{"formula": "RbY2AsS2", "sg": "P-3m1, No. 164", "xc": "ML-r2SCAN and r2SCAN+rVV10", "static dielectric constant": 15}
{"formula": "aluminium niobate", "sg": "Pbcn, No. 60", "xc": "ML-r²SCAN", "static dielectric constant": 47}
{"formula": "Sr2CaIn2P4", "sg": "C2/m, No. 12", "xc": "ML-r2SCAN and r2SCAN+rVV10", "static dielectric constant": 19}
{"formula": "Na3CuSe2", "sg": "I4132, No. 214", "xc": "ML-r²SCAN", "static dielectric constant": 7}